Estimates for ideal, clean interfaces

I-43m Pd16S7(110) on I-42d ZnSnSb2(110) was studied in estimated r2SCAN+rVV10 (remark: this method failed a lab check: work of separation), where its interface separation energy equals 2.18 J/m².
a film of Ni$_3$B(001) [Pnma] on TaS$_3$(10-2) [P2$_1$/m] was studied in estimated r2SCAN+rVV10, where its interface separation energy equals 1.75 J/m².
a film of Ag$_3$PS$_4$(010) [Pmn2$_1$] on SrMg$_2$N$_2$(0001) [P-3m1] was studied in estimated r2SCAN+rVV10, where its interface separation energy equals 1.03 J/m².
a film of NiB(010) [Cmcm] on Cu$_2$CdSnTe$_4$(101) [I-42m] was studied in estimated r2SCAN+rVV10 (remark: this method failed a lab check: work of separation), where its interface separation energy equals 1.39 J/m².
Within estimated r2SCAN+rVV10, Pm-3m MgPd(110) on P63/mmc PdTe(10-11) is found to have an interface separation energy of 1.69 J/m².
a film of MoP$_2$(111) [Cmc2$_1$] on Ca(100) [Fm-3m] was studied in estimated r2SCAN+rVV10, where its interface separation energy equals 2.1 J/m².
a film of Au(100) [Fm-3m] on VNi$_3$(101) [I4/mmm] was studied in estimated r2SCAN+rVV10, where its interface separation energy equals 3.82 J/m².
Within estimated r2SCAN+rVV10, a film of YSi$_2$(101) [I4$_1$/amd] on Ag$_2$ZnSnS$_4$(001) [I-42m] (remark: this method failed a lab check: work of separation) is found to have an interface separation energy of 1.37 J/m².